Approximate values from a learned model for materials that may not exist

[ML-r²SCAN] fcc aluminium, Au at infinite dilution: solution energy E_sol (elemental solute reference) = -0.47 eV
[ML-r²SCAN] hexagonal nickel [P6/mmm], Bi at infinite dilution: solution energy E_sol (elemental solute reference) = 1.89 eV
[ML-r²SCAN] ω-hafnium metal, La at infinite dilution: solution energy E_sol (elemental solute reference) = 1.14 eV
[ML-r²SCAN] Zn [Fm-3m], dilute Al solute: solution energy E_sol (elemental solute reference) = 0.05 eV
[ML-r2SCAN+rVV10] Bi [R-3m], dilute Sn solute: solution energy E_sol (elemental solute reference) = 0.24 eV
[ML-r²SCAN] cubic molybdenum [Im3̄m], Ti at infinite dilution: solution energy E_sol (elemental solute reference) = -0.98 eV
[ML-r²SCAN] Co [Fd-3m], dilute Ti solute: solution energy E_sol (elemental solute reference) = -0.74 eV